A fitted model's guesses for possibly hypothetical materials.

When largely disordered Rh3Mg on amorphous ZrO2 with 2 O/nm² between them is calculated with ML-r²SCAN (remark: a learned potential made the glass; this method failed a lab check), the effective work function (EWF) is 4.53 eV. When K2 Nd4 O13 Sr1 Ta2 (Pm) is calculated with ML-r²SCAN (remark: without LO-TO splitting), the top zone-centre optical mode is 792 cm⁻¹. We ran ML-r²SCAN on the Lu–Bi antisite pair in Bi1 Lu3 O3 (C2/m) (charge: 0) and found that its swap energy ΔE_swap for two nearby atoms is 6.83 eV. We ran ML-r²SCAN on Ag4 Cu4 Hf3 Sn3 (R-3) and found that its estimated bandgap is 0.00 eV.